All values below are estimates from a machine-learned model of what the named method would give, not calculations or measurements. Some random noise has been added.

Modelling the Pt interstitial at the interface of Si(110) with an overlayer of Mg (remark: an idealized interface) with ML-estimated r2SCAN, one finds that the interface segregation energy (referenced to the dopant inside the semiconductor, negative if the best interface site attracts it) is -3.4 eV.
The ML-estimated r2SCAN value of the dopant segregation energy for Te occupying one Si site sitting between the W5Si3 (W5Si3 type) film and the Si(111) surface (remark: an idealized interface) is -1.5 eV.
This section concerns substitutional Sb on the Si site at the Si(110) face beneath a layer of SrGe (remark: an idealized interface), whose interfacial dopant segregation energy in ML-estimated r2SCAN is about -1.4 eV.
In this work, the dopant segregation energy (positive if the dopant prefers the semiconductor interior to every interface site) for In occupying one Si site at the buried interface of IrSi-covered Si(110) (remark: an idealized interface) at the ML-estimated r2SCAN level is -1.8 eV.
The segregation energy per atom (most stable interface position minus a position inside the semiconductor) for Mn at an interstitial site at the interface between Ni3Si and SiGe(001) (remark: an idealized interface), according to ML-estimated r2SCAN, is -2.62 eV.
According to ML-estimated r2SCAN, the segregation energy for the In-on-Si substitution placed at the Re (hcp)-on-Si(110) interface (remark: an idealized interface) equals about -1.3 eV.
Entry for In substituting for Ge at the interface of NiAs2 on Ge(001) (remark: an idealized interface): ML-estimated r2SCAN segregation energy per dopant atom = -0.8 eV.
In the case of the YCu5 (relaxed from COD 2106139)/Si(001) heterointerface hosting one N atom in an interstitial position (remark: an idealized interface), the segregation energy (best interface site versus semiconductor bulk, negative values favour pile-up) from ML-estimated r2SCAN is -2.3 eV.
Property: interfacial segregation energy; system: the Hf interstitial at the boundary between SiGe(001) and a film of ScGe (CrB type) (remark: an idealized interface); ML-estimated r2SCAN value: -1.6 eV.
The segregation energy (negative when the best interface site is more stable than a site inside the semiconductor) obtained with ML-estimated r2SCAN for Ge at a site normally held by Si sitting between the Ni2Ge (Co2Si type) film and the Si(110) surface (remark: an idealized interface) is 0.0 eV.
Using ML-estimated r2SCAN, we find that the segregation energy (dopant energy at the best interface site minus that inside the semiconductor) for the Zn-on-Si substitution in the interfacial region of TiAl2/Si(111) (remark: an idealized interface) is -2.55 eV.
